Estimated by a model fitted to DFT

According to estimated r²SCAN+rVV10, orthorhombic Ir2Si(001) covered by γ′-Cu3Al(021) has a work of separation of 4.1 J/m^2.
According to estimated r²SCAN+rVV10, monoclinic TaTe2(20-1) covered by cubic Laves phase HfMo2(100) has a work of separation of 2.11 J/m^2.
At the estimated r²SCAN+rVV10 level, F-43m NiMnSb(110) on Cmcm NbB(010) shows a work of separation of 3.5 J/m^2.
At the estimated r²SCAN+rVV10 level, cubic Cs2SnCl6(110) covered by cubic Laves phase YNi2(110) (remark: this method failed a lab check: work of separation) shows a work of separation of 1.55 J/m^2.